These calculated values have been blurred a little, so none is exact

Formula, Space group, Case, Method, Remark, Result
YOF, R-3m, "interstitially diffusing Si [+4], rhombohedral", approximate r2SCAN, "In r2SCAN a form with the displaced host atom further from the guest, or the host further rearranged, lies up to 0.3 eV below the lowest compact form; In r2SCAN the search met a form with two or more host atoms on other elements' sites, 2.6 eV under the path's top; The r2SCAN search in 96 sites also met a path whose top is at only about 1.6 eV; The lowest form's or the saddle's largest moves, in the smaller cell and then in HSE06, add up to over 0.8 Å, so HSE06's value is less sure", migration barrier (within the (0 0 1) plane) 2.6 eV
Ge, Fd-3m, "interstitially diffusing Pd with charge 0, diamond-cubic", approximate r2SCAN, -, rate-limiting migration barrier (in all three dimensions) 0.53 eV
Sc2O3, Ia-3, "Y migration by the vacancy mechanism, bixbyite, on Sc's site, paired with a vacancy of Sc, charge -3", approximate HSE06, -, diffusion barrier (along [1 1 -1]) 2.91 eV
ZrN, Fm-3m, "O interstitial, rock-salt", approximate r2SCAN, -, rate-limiting migration barrier (in all three dimensions) 2.34 eV
WSe2, -, "interstitial Ge atoms, q = +2, bulk 2H", approximate r2SCAN, "r2SCAN's barrier changed by -0.14 eV from the smaller supercell to the larger, so it may not be converged in the cell's size", migration barrier (within the (0 0 1) plane) 1.18 eV
In2O3, Ia-3, "Ca_int, q = +2, bixbyite", approximate HSE06, -, rate-limiting migration barrier (in all three dimensions) 1.47 eV
ZrSiO4, I41/amd, "migration of interstitial aluminum, zircon-type, charge +3", approximate r2SCAN, -, rate-limiting migration barrier (along [0 0 1]) 0.93 eV
polar orthorhombic HfO2, -, "Zr_int(+2), unpaired electrons: 2", approximate r2SCAN, "The search reached its limit of time before it had tried every likely hop, so a lower path is likelier than usual; r2SCAN's barrier changed by +0.51 eV from the smaller supercell to the larger, so it may not be converged in the cell's size; If the spin changes on the way, to 0 unpaired electrons, the barrier in r2SCAN could be as low as 2.00 eV; If the spin changes on the way, to 0 unpaired electrons, the barrier in HSE06 could be as low as 2.05 eV", migration barrier (within the (0 1 0) plane) 2.45 eV